Estimated by a model fitted to DFT

| compound | space group | system | method | result |
|---|---|---|---|---|
| wurtzite ZnO | - | B_Zn-Ga_Zn complex | ML-estimated HSE06 | reaction energy gain for B_Zn(+1) + Ga_Zn(+1) → B_Zn–Ga_Zn(+2) -0.47 eV |
| zinc-blende InP | - | one Be atom in place of a host In atom and Al substituting for In side by side | ML-estimated HSE06 | binding energy, neutral complex from neutral partners -0.06 eV |
| α-quartz SiO2 | - | complex of C substituting for O and Nb at a Si site | ML-predicted HSE06 | charge-neutral pair binding energy 2.28 eV |
| θ-Al2O3 | - | Zn at a site normally held by Al as a nearest neighbour of an extra Al atom between lattice sites | ML-estimated HSE06 | pair binding energy (Zn_Al(-1) + Al_i(+1) → Zn_Al–Al_i(0)) 1.25 eV |
| monoclinic HfO2 | - | 1NN complex of an interstitial Co atom with one Ca atom in place of a host Hf atom | ML-estimated HSE06 | complex binding energy, Ca_Hf(-2) + Co_i(+1) → Ca_Hf–Co_i(-1) 0.87 eV |
| cubic diamond (C) | - | Be in place of one C atom beside Ba in place of one C atom | surrogate HSE06 | binding energy (positive if they attract) (Ba_C(+2) + Be_C(0) → Ba_C–Be_C(+2)) 6.88 eV |
| 4H-SiC | - | extra O atom between lattice sites adjacent to Mg substituting for C | estimated HSE06 | charge-conserving binding energy for Mg_C(+1) + O_i(0) → Mg_C–O_i(+1) 2.22 eV |
| rutile TiO2 | P42/mnm | Se on the O sublattice next to one Be atom in place of a host Ti atom | ML-HSE06 | complex binding energy, Be_Ti(-2) + Se_O(0) → Be_Ti–Se_O(-2) 0.64 eV |